MnTe(10-10)/LaCrO3(100) interface by ML-r2SCAN+rVV10 (remark: this method failed a lab check) → work of separation (WoS) 0.83 J m-2
I4/mmm Pr2O2Te(103) on F-43m CdSe(110) by ML-r2SCAN+rVV10 (remark: this method failed a lab check) → work of separation (WoS) 0.67 J m-2
R-3m CaCN2(01-12) on F-43m GaSb(110) by ML-r2SCAN+rVV10 (remark: this method failed a lab check) → work of separation (WoS) 0.41 J m-2
TiSi(001)/PtSi(101) interface by ML-r2SCAN+rVV10 (remark: this method failed a lab check) → work of separation (WoS) 2.85 J m-2
C2/m NbAs2(20-1) on Fd-3m Ti2C(100) by ML-r2SCAN+rVV10 (remark: this method failed a lab check) → work of separation (WoS) 2.73 J m-2
CaZrO3(010)/Te(10-10) interface by ML-r2SCAN+rVV10 (remark: this method failed a lab check) → work of separation (WoS) 0.46 J m-2
Gd3NbO7(100)/Cu2CdSiTe4(001) interface by ML-r2SCAN+rVV10 (remark: this method failed a lab check) → work of separation (WoS) 1.01 J m-2
Co2FeSi(111)/Ba2ZrS4(001) interface by ML-r2SCAN+rVV10 (remark: this method failed a lab check) → work of separation (WoS) 1.64 J m-2